## orthorhombic Sr4Au3Zn (Pmm2)
ML-DFT-r2SCAN results
ħω_p: 3.79 eV

## Ta4V2Ga9Cu2Pd (Ima2)
ML-DFT-r2SCAN results
ħω_p: 2.42 eV

## monoclinic Sc2MnRu (P2)
ML-DFT-r2SCAN results
ħω_p: 1.93 eV

## Sr4Hf4AgSe3O2F4 (I4/mmm)
ML-DFT-r2SCAN results
ħω_p: 2.49 eV

## Sc3NiZn2 (P4/mmm)
ML-DFT-r2SCAN results
ħω_p: 4.62 eV

## orthorhombic ScMnGe (Pnma)
ML-DFT-r2SCAN results
ħω_p: 1.74 eV

## trigonal Cr4CuBe7 (P-3m1)
ML-DFT-r2SCAN results
ħω_p: 2.31 eV

## cubic SrPd4Bi12 (Im-3)
ML-r2SCAN+rVV10 results
ħω_p: 3.75 eV

## tetragonal NdDyCdC2 (P4/mbm)
ML-DFT-r2SCAN results
ħω_p: 3.34 eV

## triclinic MgSc8Ta3VZn3 (P1)
ML-DFT-r2SCAN results
ħω_p: 1.68 eV

## orthorhombic VWCoCu (Pmmm)
ML-DFT-r2SCAN results
ħω_p: 4.64 eV

## orthorhombic La2RhPd3In2 (Pmmn)
ML-DFT-r2SCAN results
ħω_p: 3.58 eV

## tetragonal Sr2Zn4In3Al (P-4m2)
ML-DFT-r2SCAN results
ħω_p: 5.68 eV

## hexagonal MnNiGe (P6_3/mmc)
ML-DFT-r2SCAN results
ħω_p: 4.25 eV

## monoclinic CuW2 (C2/c)
ML-DFT-r2SCAN results
ħω_p: 4.93 eV

## triclinic Sc3GaCo3Cu18Ge4 (P1)
ML-DFT-r2SCAN results
ħω_p: 2.51 eV

## monoclinic Pd2SnZr (P2_1/c)
ML-DFT-r2SCAN results
ħω_p: 2.69 eV

## tetragonal ScAg2In2 (P4/nmm)
ML-DFT-r2SCAN results
ħω_p: 4.65 eV

## La15Mn2Al8FeCo2W (P-4m2)
ML-DFT-r2SCAN results
ħω_p: 1.93 eV

## Zn8Cu13W2 (Pmc21)
ML-DFT-r2SCAN results
ħω_p: 4.13 eV

## monoclinic La2PdFeAu (P2_1/m)
ML-DFT-r2SCAN results
ħω_p: 2.20 eV

## MgHfZr (P-6m2)
ML-DFT-r2SCAN results
ħω_p: 2.70 eV

## WZn3 (R-3m)
ML-r2SCAN, from the Fermi surface results
average plasma frequency: 4.16 eV

## orthorhombic La5FeGa2 (Pbam)
ML-DFT-r2SCAN results
ħω_p: 1.99 eV